Estimated by a model fitted to DFT

bulk 2H-WSe2, P in place of one Se atom beside P on the Se site; ML-predicted HSE06 (remark: shallow levels aren't counted); transition level above valence band (0/-1): 0.47 eV
α-quartz SiO2 (P3221), F on O's site next to interstitial Cu; ML-predicted HSE06; binding energy (positive if they attract) (F_O(+1) + Cu_i(+2) → F_O–Cu_i(+3)): -1.83 eV